Surrogate-model predictions

ML-estimated HSE06 predicts that Be on Si's site next to Ta on C's site in 3C-SiC in F-43m (remark: shallow levels aren't counted) has a (+/0) charge transition level above the VBM of 0.65 eV. ML-HSE06 gives Mn on Hf's site next to interstitial Co in monoclinic HfO2 in P21/c (remark: shallow levels aren't counted) a (2+/+) charge transition level below the CBM of 4.19 eV.